# Machine-learning estimates for known or invented materials

According to ML-r2SCAN+rVV10, melt-quenched amorphous SiYCaOxNy (Si:Y:Ca = 51:31:18, O:N = 87:13) (remark: a learned potential made the glass) has an E_form of -3.10 eV atom⁻¹. At the ML-DFT-r2SCAN level, Rb₃AuGe₄ [Pmmn] shows a high-frequency dielectric constant of 8.1. At the ML-DFT-HSE06 level, the (11-2) surface of NaGaP [C2/m] (from the bulk band edges) shows an E_vac − E_VBM of 3.89 eV. At the ML-DFT-HSE06 level, V2CrB2 [P4/mbm] shows a predicted electronic band gap of 0.00 eV.